The ML-estimated elastic constant C12 of EuBr2 takes the value 15 GPa.